Estimated by a model fitted to DFT

- monoclinic HfO2, Ag on the Hf site paired with a N atom at an interstitial site: ML-estimated HSE06 (remark: shallow levels aren't counted) transition level above valence band (+2/+1) 1.1 eV
- Si-I, complex of a V_Si vacancy and interstitial Fe: estimated HSE06 (remark: shallow levels aren't counted) -1/-2 ionization level above the VBM 1.1 eV